Within ML-r2SCAN, the (311) surface plane of cubic LiCu3HfSe4 [P-43m, No. 215] is found to have a surface energy of 0.5 J/m². orthorhombic Y3FeO6 [Cmc2_1, No. 36] was studied in ML-r²SCAN+U and HSE06, where its electronic permittivity equals 3.9. In0.1875Al0.3125Ga0.5As/Al0.0625Ga0.9375As on GaP(001) was studied in ML-HSE06+SOC (remark: this method failed a lab check), where its electron barrier from the first layer into the second equals 0.1 eV. Within ML-r²SCAN with HSE06 band edges, TaCr2 on Ge(111) (remark: this method failed a lab check) is found to have an electron barrier of 0.6 eV. ZrNb2Tc [Immm] was studied in ML-PBEsol, where its resistivity at 300 K equals 12 μΩ cm. Within ML-r²SCAN with HSE06 band edges, an YAg contact to Si(110) (remark: this method failed a lab check) is found to have an electron barrier of 0.3 eV. monoclinic MgZnBe4As4 [P2/m, No. 10] was studied in ML-HSE06, where its predicted band gap equals 1.0 eV. Within ML-BEEF-vdW, on RPBE's structures, the (311) surface plane of monoclinic Ca2Ru2Si2C [C2/m, No. 12] is found to have an adsorption energy of O by BEEF-vdW of -1.8 eV. the CdSe(0001)A (P6_3mc)/BaSi2O5(100) (Pnma) heterointerface was studied in ML-r²SCAN+rVV10 with HSE06 band edges, where its valence offset (film less substrate) equals 2.3 eV. Within an ML model of a dielectric-dependent hybrid+SOC, the SrSnxGe1−xO3 (x = 0.5)–SrHfxSn1−xO3 (x = 0.75) heterointerface, strained to SrTiO3 (001) (remark: this method failed a lab check) is found to have a hole barrier from the first layer into the second of 0.2 eV. Within ML-r²SCAN+rVV10, (ZnO)0.531(SnO2)0.427(P2O5)0.042 glass (remark: a learned potential made the glass) is found to have a density of 5.8 g/cm³. SiO2/HfO2 (amorphous, oxide dipole layer with Ta/Y = 50/50, Ta + Y dose: 10.9×10¹⁴ atoms/cm²) was studied in ML-r2SCAN (remark: a learned potential made the glass; this method failed a lab check; the HfO2 is largely crystalline), where its threshold shift equals -0.19 V. The (0001) surface of HfTiFeSn8Mo [R-3m] was studied in ML-r2SCAN, where its surface energy equals 0.7 J/m². Within ML-r²SCAN+U, orthorhombic Cs4BiFeO6 [Pmmn, No. 59] is found to have a predicted band gap of 1.4 eV. Within ML-r2SCAN, trigonal Na2PdC2 [P-3m1, No. 164] is found to have a hole mass of 0.7 m_e. Within ML-r²SCAN with hybrid band edges, an amorphous Sr2Tm2O5/InGaAs2 gate stack (remark: a learned potential made the glass; this method failed a lab check; 4f levels left out) is found to have an electron barrier of 2.3 eV. Within ML-r²SCAN+rVV10, orthorhombic ZrSeCl [Pmmn, No. 59] is found to have an energy of formation of -1.8 eV per atom. Within ML-r2SCAN, cubic HfTi3Fe4Sb4 [P-43m, No. 215] is found to have a plasma frequency of 2.0 eV. a Ca2N contact to GaN(10-10) was studied in ML-r²SCAN with HSE06 band edges (remark: this method failed a lab check), where its electron barrier equals 1.1 eV. Cs2KRb3Ag6As4 [Cm] was studied in ML-r²SCAN+rVV10, where its mean electron mass equals 0.4 electron masses. BaKCrF6 [C2/c] (at 300 K) was studied in ML-r²SCAN+U, where its isotopically pure lattice thermal conductivity equals 1.0 W/(m K). monoclinic CsICl6 [C2/m, No. 12] was studied in ML-r²SCAN+rVV10, where its hole mass equals 2.4 m_e. Within ML-r2SCAN, triclinic Cs4PdGe2O7 [P-1, No. 2] is found to have a hole mass of 14 m_e. rhombohedral Sc4Ni2PdIn [R-3m, No. 166] was studied in ML-r2SCAN, where its bulk modulus equals 103 GPa. Y2Hf6BiIr6Au [Pmm2] was studied in ML-r2SCAN, where its plasma frequency equals 3.2 eV. monoclinic Ag2In2S3Se [C2, No. 5] was studied in ML-r²SCAN+rVV10 (remark: without LO-TO splitting), where its top optical phonon equals 323 cm⁻¹. Within ML-r²SCAN+rVV10, Bi(0001) on HfSi2(101) (C49 structure) (remark: this method failed a lab check) is found to have a work of separation of 0.8 J/m². Within ML-HSE06, monoclinic BaCa2Se2 [P2_1/c, No. 14] is found to have a predicted band gap of 0.5 eV. A missing O atom (v_O) in monoclinic Ba2UO2(PO4)2 [P2_1/c, No. 14] was studied in ML-HSE06 (remark: further charges may be stable), where its transition level above valence band (0/-1) equals 4.0 eV. the Gd3BiO3(100) (C2/m)/BaNiF6(11-20) (R-3m) heterointerface was studied in ML-r²SCAN+rVV10 with HSE06 band edges (remark: 4f levels left out), where its valence offset (film less substrate) equals 4.0 eV. crystalline Y on amorphous ZrO2 was studied in ML-r2SCAN (remark: a learned potential made the glass), where its unrelaxed work of separation equals 5.0 J/m². Within ML-r²SCAN+U, monoclinic AlVW2O8 [P2/c, No. 13] is found to have a bulk modulus of 228 GPa.